Output of a DFT surrogate (not first-principles results):

ML-r²SCAN with HSE06's shift predicts that amorphous 82.4HfO2·7Al2O3·10.7ZrO2 (remark: a learned potential made the glass; this method failed a lab check) has a predicted Tauc gap of 5.43 eV.
ML-HSE gives Ag1 Ca1 F5 Sr1 (space group Pnma, #62) an electronic contribution to the dielectric constant of 2.32.
ML-r²SCAN gives amorphous Ni69Ti31 oxynitride with 8% N (remark: a learned potential made the glass) a DC dielectric constant of 18.3.
ML-HSE gives Ca on Tb's site in CaTbAgTe3 (space group P21/m) (remark: further charges may be stable; 4f levels left out) a charge-state transition level (-1/0) referenced to the VBM of 0.01 eV.
ML-r²SCAN+rVV10 predicts that Ag1 Br6 Cd1 Li1 Zn1 (space group C2, #5) has a predicted energy band gap of 2.67 eV.
ML-r²SCAN+rVV10 predicts that Li2InGa2AsSe5 (space group P21) has a shear modulus μ of 17.4 GPa.
ML-r²SCAN+U predicts that Li2MnCoF6 (space group R3) has an electron band mass of 23.0 mₑ.
ML-r²SCAN gives amorphous SiO2/HfO2 with an oxide layer of 75% Pb and 25% Eu (remark: a learned potential made the glass; this method failed a lab check; the HfO2 is largely crystalline) a threshold-voltage change (ΔV_TH) of -0.800 V.
ML-r²SCAN+rVV10 with HSE06 band edges predicts that monolayer phosphorene on Ru(10-11) (remark: this method failed a lab check) has an n-type barrier height of 0.55 eV.
ML-r²SCAN predicts that crystalline Ir3Ru on top of amorphous HfO2 (remark: a learned potential made the glass) has a work of adhesion W_ad for rigid separation of 1.47 J/m^2.
ML-HSE gives the (0 0 1) face of Ca1 F6 Li4 (space group P4/mmm, #123) (from the bulk band edges) an E_vac − E_VBM of 8.75 eV.
ML-r²SCAN+rVV10 predicts that amorphous Ni50Sn19Ti18Si13 oxide (remark: a learned potential made the glass) has a density of 5.03 g/cm3.
ML-r²SCAN+rVV10 predicts that a Ni2Si(100)/GaAs(111)B stack (remark: this method failed a lab check) has a work of interfacial separation of 2.50 J/m^2.
ML-HSE06 with spin–orbit coupling predicts that Al0.9375Ga0.0625As/CdS0.6875Se0.3125 on ZnSe(001) (remark: this method failed a lab check) has a band offset CBM(second layer) − CBM(first layer) of -0.93 eV.
ML-r²SCAN+rVV10 predicts that amorphous Cu57Hf32Si7Nb4 oxide (remark: a learned potential made the glass) has a density of 6.99 g/cm3.
ML-r²SCAN gives Cd2 Cu1 F2 O2 (space group I4/mmm, #139) a predicted energy band gap of 0.36 eV.
ML-r²SCAN+rVV10 gives monolayer MoS2 on Cd(0001) a work of adhesion W_adh for rigid separation of 0.49 J/m^2.
ML-r²SCAN predicts that Ag1 Cu1 La2 Mg4 (space group Pm, #6) has an incompressibility of 46.7 GPa.
ML-GGA-PBEsol predicts that Bi3 Pr2 Sn3 Te6 Y4 (space group Cmmm, #65) has a bulk resistivity at room temperature of 24.8 μΩ·cm.
ML-r²SCAN+rVV10 predicts that Cu1 S2 Sm1 (space group P2_1/c, #14) has an electron band mass of 0.47 mₑ.
ML-r²SCAN predicts that an amorphous SiO2–HfO2 dielectric stack incorporating a layer of Ce–Co–O with cation fractions of 75% Ce and 25% Co (remark: a learned potential made the glass; this method failed a lab check; the HfO2 is largely crystalline) has a threshold-voltage change (ΔV_TH) of -0.466 V.
ML-r²SCAN+rVV10 gives amorphous 62.6La2O3·37.4TeO2 (remark: a learned potential made the glass) a density of 6.02 g/cm3.
ML-r²SCAN gives Ba1 Ca3 Ga1 (space group Pmma, #51) a plasma energy of 1.68 eV.
ML-r²SCAN gives a dilute Al dopant in platinum an enthalpy of dissolution of the solute from its elemental form of -2.96 eV.